Predictions of a model fitted to DFT (not first-principles results)

ML-r2SCAN gives the CaY/amorphous Al2O3 interface (remark: a learned potential made the glass; this method failed a lab check) an eWF of 3.3 eV.

ML-r2SCAN predicts that Be3V on amorphous ZrO2 (remark: a learned potential made the glass; this method failed a lab check) has an eWF of 3.8 eV.

ML-r2SCAN predicts that HfIr on amorphous HfO2 (remark: a learned potential made the glass; this method failed a lab check) has an eWF of 3.7 eV.

ML-r2SCAN predicts that the Co/amorphous SiO2 interface (remark: a learned potential made the glass; this method failed a lab check) has an eWF of 4.2 eV.

ML-r2SCAN predicts that the crystalline NbPt/amorphous Al2O3 interface (remark: a learned potential made the glass; this method failed a lab check) has an eWF of 4.5 eV.

ML-r2SCAN gives the SiZr/amorphous ZrO2 interface (remark: a learned potential made the glass; this method failed a lab check) an eWF of 3.8 eV.

ML-r2SCAN gives the Ru3Y/amorphous Al2O3 interface (remark: a learned potential made the glass; this method failed a lab check) an eWF of 3.7 eV.

ML-r2SCAN gives the crystalline W3YN4/amorphous Al2O3 interface (remark: a learned potential made the glass; this method failed a lab check) an eWF of 4.1 eV.

ML-r2SCAN predicts that the RuSc/amorphous HfO2 interface, interfacial oxygen 7 nm⁻² (remark: a learned potential made the glass; this method failed a lab check) has an eWF of 3.8 eV.

ML-r2SCAN gives the AlSi/amorphous Al2O3 interface, interfacial oxygen 2 nm⁻² (remark: a learned potential made the glass; this method failed a lab check) an eWF of 3.7 eV.

ML-r2SCAN predicts that the Lu3Ta/amorphous Al2O3 interface (remark: a learned potential made the glass; this method failed a lab check) has an eWF of 3.4 eV.

ML-r2SCAN predicts that the crystalline Ir3Ba/amorphous Al2O3 interface, interfacial oxygen 7 nm⁻² (remark: a learned potential made the glass; this method failed a lab check) has an eWF of 4.2 eV.

ML-r2SCAN predicts that the Mg3Al/amorphous ZrO2 interface (remark: a learned potential made the glass; this method failed a lab check) has an eWF of 3.5 eV.

ML-r2SCAN predicts that the crystalline NiW/amorphous HfO2 interface, interfacial oxygen 4.5 nm⁻² (remark: a learned potential made the glass; this method failed a lab check) has an eWF of 4.6 eV.

ML-r2SCAN gives the Co3W/amorphous HfO2 interface, interfacial oxygen 7 nm⁻² (remark: a learned potential made the glass; this method failed a lab check) an eWF of 5.0 eV.

ML-r2SCAN predicts that the Ir3V/amorphous HfSiO4 interface (remark: a learned potential made the glass; this method failed a lab check) has an eWF of 4.8 eV.